Machine-learned estimates follow: all values approximate what the named method would give, and none is a calculation or measurement. Some random noise has been added.

For one magnesium atom in place of a host Si atom in the interfacial region of OsO2/SiGe(001) (remark: an idealized interface), the bulk-to-interface transfer energy (dopant energy at the best interface site minus that in the semiconductor) at the ML-r2SCAN level of theory is about -3.36 eV.
Within the ML-r2SCAN approximation, the best-site segregation energy for sulfur on the Ge sublattice at the interface of Ir2Si (Co2Si type) on Ge(001) (remark: an idealized interface) takes the value -2.3 eV.
In ML-r2SCAN, the segregation energy per dopant atom associated with a single germanium atom replacing Si located at the Si(110)/TiN boundary (remark: an idealized interface) is -0.2 eV.
Q: What is the ML-r2SCAN segregation energy (negative when the best interface site is more stable than a site inside the semiconductor) for phosphorus at a site normally held by Si at the La3In (relaxed from COD 1538828)/Si(001) interface (remark: an idealized interface)? A: about -1.68 eV.
For a system consisting of a substitutional selenium atom at the interface of Rh2Si on Si(111) (remark: an idealized interface), the ML-r2SCAN segregation energy (energy change on moving the dopant from inside the semiconductor to its most stable interface site) is -2.2 eV.
This section concerns TiSe on Si(001) with chromium at an interstitial site at the interface (remark: an idealized interface), whose interface segregation energy in ML-r2SCAN is -0.50 eV.
The predicted segregation energy (best interface site versus semiconductor bulk, negative values favour pile-up) for a single chlorine interstitial placed at the YPb2-on-Si(111) interface (remark: an idealized interface), using ML-r2SCAN, is -5.3 eV.
Result for the NbPtSi/Ge(001) heterointerface hosting an interstitial nickel atom (remark: an idealized interface), ML-r2SCAN level, bulk-to-interface transfer energy (dopant energy at the best interface site minus that in the semiconductor): -1.6 eV.
This section concerns ruthenium at an interstitial site where a-Ta0.7Ga0.3O2.2 meets Si(001) (remark: an idealized interface; a learned potential made the glass), whose interface segregation energy in ML-r2SCAN is about 0.7 eV.
Evaluating the segregation energy per atom (most stable interface position minus a position inside the semiconductor) for an interstitial hafnium atom sitting between the a-TaYO4 film and the Si(001) surface (remark: an idealized interface; a learned potential made the glass) with ML-r2SCAN gives about -1.6 eV.
With ML-r2SCAN, the bulk-to-interface transfer energy (dopant energy at the best interface site minus that in the semiconductor) for substitutional sulfur on the Si site sitting between the TiNi3 film and the Si(111) surface (remark: an idealized interface) is -2.3 eV.
Density functional theory with ML-r2SCAN puts the best-site segregation energy (interface minus semiconductor interior) for tin substituting for Si sitting between the ReSi film and the SiGe(001) surface (remark: an idealized interface) at -0.3 eV.
We report the ML-r2SCAN segregation energy (energy change on moving the dopant from inside the semiconductor to its most stable interface site) for an extra nitrogen atom between lattice sites at the plane of contact between ZrVSi and Si(001) (remark: an idealized interface) as about -1.9 eV.
ML-r2SCAN puts the minimum segregation energy (interface minus semiconductor interior, at the most favourable site) for the a-ErLaO3/Si(001) heterointerface hosting a single antimony atom replacing Si (remark: an idealized interface; a learned potential made the glass) at -0.6 eV.
As for an interface between Zn and SiGe(110) containing vanadium at an interstitial site (remark: an idealized interface), the best-site segregation energy (interface minus semiconductor interior) with ML-r2SCAN comes out at -2.06 eV.
The ML-r2SCAN functional places the segregation energy for the NiGe/Si(110) interface with selenium at a site normally held by Si (remark: an idealized interface) at -1.9 eV.
We consider gallium substituting for Ge in the interfacial region of Ni2Si (Co2Si type)/Ge(001) (remark: an idealized interface), for which the ML-r2SCAN interfacial dopant segregation energy is -0.5 eV.
With the ML-r2SCAN functional, the segregation energy (minimum dopant energy over interface sites minus its energy within the semiconductor) for substitutional beryllium at the boundary between Si(111) and a film of Mo (bcc) (remark: an idealized interface) works out to -2.1 eV.
